Estimates, from a fitted model

# ML-estimated fundamental band gap [electronvolts]; ML-estimated highest phonon frequency [meV]
Rb2CsPO4: 5.87 126
BaTmO3 (P63cm): 4.35 80.7
Rb0.3Cs0.7PbI3: 1.92 15.1
Ca₂Zn₂SiSb₄: 0.63 40.1
LaInWO₆: 3.65 101
Bi₁.₀₉Sb₀.₉₁Te₂Se: 0.24 20.2
Ag2Hg3Ge2S8: 2.03 50.9
Cd₂Ta₂Zn₂O₉: 3.79 97.6